Predictions of a model fitted to DFT for known or invented materials

Task: estimate the ML-HSE06 hybrid DFT result for YScMnAlCo2O8 (space group P1).
Answer: predicted band gap 2.4 eV

Task: estimate the ML-r2SCAN meta-GGA result for TiGa5In2 (space group P-1).
Answer: bulk modulus 68 GPa

Task: estimate the ML-r2SCAN meta-GGA result for the (001) Zr3O surface (space group C2/m).
Answer: work function 3.7 eV

Q: What does ML-r2SCAN meta-GGA give for KPr2(SO4)2F3 (space group C2/c)?
A: The hole mass is 11 m_e.

Task: estimate the ML-r2SCANh result for Li2In3Si2As (space group Imm2).
Answer: static dielectric constant 19

Q: What does ML-r2SCAN+rVV10 give for P63/mmc LaSeF(10-12) on Pnma MoO3(100), fit 2 (remark: this method failed a lab check)?
A: The work of separation is 0.6 J/m².

Task: estimate the ML-r2SCAN meta-GGA result for Li4CaHf2SO8 (space group P21/c) (at 300 kelvin).
Answer: isotopically pure lattice thermal conductivity 4 W/(m K)

Q: What does ML-r2SCAN, quasi-harmonic to first order give for Cs2Y2HfSc8Ti3N16 (space group R-3m)?
A: The mean linear thermal expansion at 300 K by r2SCAN is 10 10⁻⁶/K.

Q: What does an ML model of a dielectric-dependent hybrid+SOC give for PbHfxTi1−xO3 (x = 0.75)/La0.5Y0.5Al0.25Sc0.75O3, pseudomorphic on PbZr0.5Ti0.5O3(001) (remark: this method failed a lab check)?
A: The hole barrier from the first layer into the second is 0.9 eV.

Q: What does ML-r2SCAN meta-GGA give for silicon yttrium aluminum oxynitride glass (Y/(Si+Y+Al) = 0.35, Al/(Si+Y+Al) = 0.11, N/(N+O) = 0.22) (remark: a learned potential made the glass)?
A: The predicted gap with tail states is 3.7 eV.

Task: estimate the ML-r2SCAN meta-GGA result for the crystalline W3PtC4/amorphous Al2O3 interface, interfacial oxygen 7 nm⁻² (remark: a learned potential made the glass; this method failed a lab check).
Answer: effective work function 5.0 eV

Task: estimate the ML-r2SCAN on a learned potential's paths result for Ca_{i} diffusion in Ca16Si17N34 (space group F-43m) (path: the easiest).
Answer: migration barrier 1.3 eV